| Formula | Symmetry | Case | Functional | Remark | Result |
|---|---|---|---|---|---|
| amorphous Sb22Si10Te59S9 | - | - | an ML model of a learned potential | - | density 5.2 g/cm³ |
| tetragonal FrHBr$_{2}$ | No. 140 | - | ML-r2SCAN+rVV10 | - | electron effective mass 0.3 electron masses |
| monoclinic GeH$_{3}$I | No. 14 | - | ML-r2SCAN+rVV10 | - | formation energy 0.0 eV per atom |
| MgGeSb2 | P21/c | - | ML-HSE06 | - | estimated band gap 0.5 eV |
| P-3m1 palladium ditelluride (0001)/P-3m1 platinum disulfide (0001) interface | - | - | ML-r2SCAN+rVV10 with HSE06 band edges | this method failed a lab check | electron barrier 0.4 eV |
| Fm-3m potassium chloride (110) on top of Pm-3m strontium zirconate (100), lattice match 2 | - | - | ML-r2SCAN+rVV10 with HSE06 band edges | - | valence offset (film less substrate) -1.1 eV |
| non-crystalline Si$_{22}$Zr$_{6}$Hf$_{5.3}$O$_{66.7}$ | - | - | ML-r2SCAN with HSE06's shift | a learned potential made the glass; this method failed a lab check | estimated Tauc gap 5.9 eV |
| monolayer GeSe on Pd(100) | - | - | ML-r2SCAN+rVV10 with HSE06 band edges | this method failed a lab check | electron barrier 0.8 eV |
| Mg6Au | Cmcm | - | ML-r2SCAN | - | estimated band gap 0.0 eV |
| PtY on amorphous ZrO2 | - | - | ML-r2SCAN | a learned potential made the glass; this method failed a lab check | effective work function 3.6 eV |
| monoclinic Rh$_{3}$FeMo$_{6}$N$_{2}$ | No. 4 | (0 0 1) surface | ML-r2SCAN | - | work function 4.4 eV |
| Fm-3m aluminum(110)/P6$_{3}$/mmc CaIn$_{2}$P$_{2}$(0001) | - | - | ML-r2SCAN+rVV10 | this method failed a lab check | work of separation 1.6 J/m² |
| Sc2Sn2O7 | Pmmn | Sn vacancy, in the growth that favours it most | ML-r2SCAN with HSE06 band edges | further charges may be stable | formation energy with Fermi level in mid gap 4.5 eV |
| trigonal MnAcIO$_{6}$ | No. 149 | - | ML-r2SCAN | - | hole mass 13 m_e |
| C2/c magnesium metagermanate (110) on top of C2/c SnNb$_{2}$S$_{6}$(11-1) | - | - | ML-r2SCAN+rVV10 with HSE06 band edges | - | valence offset (film less substrate) -2.5 eV |
| tetragonal W$_{5}$Ga$_{3}$Ir | No. 107 | - | ML-r2SCAN | - | phonon-limited resistivity at 300 K 37 μΩ cm |